Machine-learning estimates, not calculations

{"compound": "P4/mbm Hf3Ge2(100) on P63/mcm Hf5Ge3(10-10)", "method": "ML-estimated r2SCAN+rVV10", "work of separation [J m⁻²]": 3.5}
{"compound": "Hf5Te4 (110) deposited on Ta2C (01-11)", "method": "ML-estimated r2SCAN+rVV10", "work of separation [J m⁻²]": 1.9}
{"compound": "film of Mo (110) on B-ended Mo2B (001)", "method": "ML-estimated r2SCAN+rVV10", "remark": "this method has passed no lab check, and failed one on pairs that react", "work of separation [J m⁻²]": 5.4}
{"compound": "PtTe2 (0001) deposited on Zr2Se (010)", "method": "ML-estimated r2SCAN+rVV10", "work of separation [J m⁻²]": 1.7}
{"compound": "RuO2 (110) deposited on InSb (110)", "method": "ML-estimated r2SCAN+rVV10", "remark": "this method failed a lab check: work of separation", "work of separation [J m⁻²]": 1.3}
{"compound": "MgAg (100) deposited on ferroelectric orthorhombic HfO2 (100)", "method": "ML-estimated r2SCAN+rVV10", "remark": "this method failed a lab check: work of separation", "work of separation [J m⁻²]": 1.2}
{"compound": "YPO4 (110) deposited on PbF4 (001)", "method": "ML-estimated r2SCAN+rVV10", "work of separation [J m⁻²]": 0.7}
{"compound": "Pnnm PtGe2(110) on R-3m TlBiS2(10-14)", "method": "ML-estimated r2SCAN+rVV10", "remark": "this method failed a lab check: work of separation", "work of separation [J m⁻²]": 0.7}